# Predictions of a model fitted to DFT for possibly hypothetical materials

When a-Ti47N53 (2.981 g/cm3) is calculated with ML-r²SCAN+rVV10 (remark: a learned potential made the glass), the formation energy is -1.4 eV atom⁻¹.

When W79B21 metallic glass (2.608 g/cm3) is calculated with ML-r²SCAN+rVV10 (remark: a learned potential made the glass), the formation energy is 0.4 eV atom⁻¹.

When amorphous Ni60Zr26Si14 oxide is calculated with ML-r²SCAN+rVV10 (remark: a learned potential made the glass), the formation energy is -2.6 eV atom⁻¹.

We ran ML-r²SCAN+rVV10 on a-Si39N61 (at.%, 2.685 g/cm3) (remark: a learned potential made the glass) and found that its formation energy is -1.0 eV atom⁻¹.

We ran ML-r²SCAN+rVV10 on a-In4Sb59Te37 (remark: a learned potential made the glass) and found that its formation energy is 0.0 eV atom⁻¹.

When a-(Ta2O5)0.429(Nb2O5)0.193(HfO2)0.319(La2O3)0.059 is calculated with ML-r²SCAN+rVV10 (remark: a learned potential made the glass), the formation energy is -3.2 eV atom⁻¹.

When amorphous As38Te51Se11 is calculated with ML-r²SCAN+rVV10 (remark: a learned potential made the glass), the formation energy is 0.1 eV atom⁻¹.

When a-Fe28Ti11N61 (2.763 g/cm3) is calculated with ML-r²SCAN+rVV10 (remark: a learned potential made the glass), the formation energy is -0.2 eV atom⁻¹.

When a-(TeO2)0.788(Al2O3)0.212 is calculated with ML-r²SCAN+rVV10 (remark: a learned potential made the glass), the formation energy is -1.7 eV atom⁻¹.

When a-P14Te68Se18 is calculated with ML-r²SCAN+rVV10 (remark: a learned potential made the glass), the formation energy is 0.1 eV atom⁻¹.

When a-(ZrO2)0.467(SiO2)0.335(P2O5)0.114(Al2O3)0.084 is calculated with ML-r²SCAN+rVV10 (remark: a learned potential made the glass), the formation energy is -3.1 eV atom⁻¹.

When amorphous Zr53Ni22W10Mg15 is calculated with ML-DFT-r2SCAN (remark: a learned potential made the glass), the formation energy is 0.0 eV atom⁻¹.

We ran ML-r²SCAN+rVV10 on a-(ZrO2)0.576(SnO2)0.337(P2O5)0.087 (remark: a learned potential made the glass) and found that its formation energy is -2.9 eV atom⁻¹.

We ran ML-r²SCAN+rVV10 on a-(HfO2)0.901(Y2O3)0.099 (remark: a learned potential made the glass) and found that its formation energy is -3.8 eV atom⁻¹.

We ran ML-DFT-r2SCAN on amorphous Zr74Hf16Ta5W5 (remark: a learned potential made the glass) and found that its formation energy is 0.2 eV atom⁻¹.

When a-(Bi2O3)0.75(Ga2O3)0.25 is calculated with ML-r²SCAN+rVV10 (remark: a learned potential made the glass), the formation energy is -1.4 eV atom⁻¹.

We ran ML-r²SCAN+rVV10 on a-Si0.69Sr0.25Y0.06O0.454N0.844 (remark: a learned potential made the glass) and found that its formation energy is -1.9 eV atom⁻¹.

We ran ML-r²SCAN+rVV10 on a-(SiO2)0.876(La2O3)0.09(P2O5)0.034 (remark: a learned potential made the glass) and found that its formation energy is -3.1 eV atom⁻¹.

We ran ML-DFT-r2SCAN on Fe89W2B9 metallic glass (remark: a learned potential made the glass) and found that its formation energy is 0.1 eV atom⁻¹.

We ran ML-r²SCAN+rVV10 on a-(Nb2O5)0.342(ZrO2)0.309(TiO2)0.201(GeO2)0.148 (remark: a learned potential made the glass) and found that its formation energy is -3.0 eV atom⁻¹.

When a-(SiO2)0.67(SnO2)0.249(In2O3)0.081 is calculated with ML-r²SCAN+rVV10 (remark: a learned potential made the glass), the formation energy is -2.5 eV atom⁻¹.

We ran ML-DFT-r2SCAN on Zr89P11 metallic glass (remark: a learned potential made the glass) and found that its formation energy is -0.2 eV atom⁻¹.

When a-(SnO2)0.639(ZnO)0.199(GeO2)0.115(In2O3)0.047 is calculated with ML-r²SCAN+rVV10 (remark: a learned potential made the glass), the formation energy is -1.7 eV atom⁻¹.

When amorphous La53Al43Ta4 oxide is calculated with ML-r²SCAN+rVV10 (remark: a learned potential made the glass), the formation energy is -3.5 eV atom⁻¹.